These calculated values have been blurred a little, so none is exact.

Approximate r2SCAN+rVV10 with HSE06 band edges puts the band offset VBM(GaF$_{3}$) − VBM(AlN) for hexagonal AlN(11$\bar{2}$0) covered by rhombohedral GaF$_{3}$(01$\bar{1}$2) at -2.50 eV.
The approximate r2SCAN+rVV10 with HSE06 band edges number for the band offset VBM(AgLaOS) − VBM(Mg$_{2}$Sn) of cubic Mg$_{2}$Sn(111) covered by tetragonal AgLaOS(102) is -2.4 eV.
We report the approximate r2SCAN+rVV10 with HSE06 band edges band offset VBM(Nb$_{2}$O$_{5}$) − VBM(LaAlO$_{3}$) for cubic LaAlO$_{3}$(110) covered by monoclinic Nb$_{2}$O$_{5}$(100) as about -0.26 eV.
Density functional theory with approximate r2SCAN+rVV10 with HSE06 band edges puts the band offset VBM(BaTiO$_{3}$) − VBM(InSb) for cubic InSb(110) covered by rhombohedral BaTiO$_{3}$(11$\bar{2}$0) at about -3.52 eV.
The approximate r2SCAN+rVV10 with HSE06 band edges number for the band offset VBM(BiO$_{2}$) − VBM(AlGaN$_{2}$) of orthorhombic AlGaN$_{2}$(100) [wurtzite (11-20)] covered by monoclinic BiO$_{2}$(100) is -0.98 eV.
[approximate r2SCAN+rVV10 with HSE06 band edges] The band offset VBM(SrH$_{2}$) − VBM(Ba$_{4}$Ta$_{2}$O$_{9}$) for hexagonal Ba$_{4}$Ta$_{2}$O$_{9}$(10$\bar{1}$0) covered by orthorhombic SrH$_{2}$(011) is 0.93 eV.
Approximate r2SCAN+rVV10 with HSE06 band edges | tetragonal BaTiO$_{3}$(100) covered by cubic InP(110) | band offset VBM(InP) − VBM(BaTiO$_{3}$) | about 2.30 eV
For P6322 CaTa4O11(10-12) on R3m MoS2(0001), we find the approximate r2SCAN+rVV10 with HSE06 band edges band offset VBM(CaTa$_{4}$O$_{11}$) − VBM(MoS$_{2}$) to be -1.47 eV.
The approximate r2SCAN+rVV10 with HSE06 band edges value of the band offset VBM(LaOS) − VBM(Zn$_{2}$SnO$_{4}$) for orthorhombic Zn$_{2}$SnO$_{4}$(010) [spinel (110)] covered by orthorhombic LaOS(201) is 1.71 eV.
Note that the approximate r2SCAN+rVV10 with HSE06 band edges band offset VBM(HfZrO$_{4}$) − VBM(La$_{2}$Sn$_{2}$O$_{7}$) for pyrochlore La$_{2}$Sn$_{2}$O$_{7}$(100) covered by triclinic HfZrO$_{4}$(001) [baddeleyite (001)] is 0.7 eV.
Estimated band offset VBM(PbF$_{2}$) − VBM(ZrS$_{2}$) for trigonal ZrS$_{2}$(0001) covered by β-PbF$_{2}$(111) (approximate r2SCAN+rVV10 with HSE06 band edges): -0.1 eV.
The value we adopt for the approximate r2SCAN+rVV10 with HSE06 band edges band offset VBM(Gd$_{2}$O$_{3}$) − VBM(MgSc$_{2}$S$_{4}$) of spinel MgSc$_{2}$S$_{4}$(110) covered by cubic Gd$_{2}$O$_{3}$(110) (remark: 4f levels left out) is about -1.1 eV.
Within approximate r2SCAN+rVV10 with HSE06 band edges, the band offset VBM(Cr$_{2}$O$_{3}$) − VBM(MnS) for cubic MnS(100) covered by α-Cr$_{2}$O$_{3}$(01$\bar{1}$2) comes to about -1.3 eV.
The short answer is that the approximate r2SCAN+rVV10 with HSE06 band edges band offset VBM(GaO$_{2}$H) − VBM(TiPtSn) for cubic TiPtSn(110) covered by orthorhombic GaO$_{2}$H(100) is about -3.52 eV.
Note that the approximate r2SCAN+rVV10 with HSE06 band edges band offset VBM(YPO$_{4}$) − VBM(CaPtF$_{6}$) for I41/amd YPO4(110) on R-3 CaPtF6(01-12) is -0.16 eV.
Within approximate r2SCAN+rVV10 with HSE06 band edges, the band offset VBM(GeTe) − VBM(KHgF$_{3}$) for cubic KHgF$_{3}$(100) covered by cubic GeTe(100) comes to 2.5 eV.
Modelling cubic CaO(100) covered by fluorite CaF$_{2}$(111) with approximate r2SCAN+rVV10 with HSE06 band edges, one finds that the band offset VBM(CaF$_{2}$) − VBM(CaO) is about -3.91 eV.
For monoclinic ScAl$_{3}$N$_{4}$(010) [wurtzite (11-20)] covered by orthorhombic ScAlN$_{2}$(100) [wurtzite (11-20)], approximate r2SCAN+rVV10 with HSE06 band edges gives the band offset VBM(ScAlN$_{2}$) − VBM(ScAl$_{3}$N$_{4}$) as 0.3 eV.
